# Output of a DFT surrogate (not first-principles results)

Crystal & Space group & Theory & Highest longitudinal phonon frequency at gamma [cm-1] \\
\hline
Ca4SnAs2O3 & Pnma & ML-r²SCAN+rVV10 & 591 \\
GaFeO3 & Cmcm & ML-r²SCAN+U & 728 \\